Estimates for ideal, clean interfaces

indium(110)/ruthenium monosilicide (100) junction by surrogate r2SCAN+rVV10 (remark: this method failed a lab check: work of separation) => interface separation energy 2.31 J/m2
magnesium diboride (10-11)/barium hexafluorogermanate (01-12) junction by surrogate r2SCAN+rVV10 (remark: this method failed a lab check: work of separation) => interface separation energy 0.83 J/m2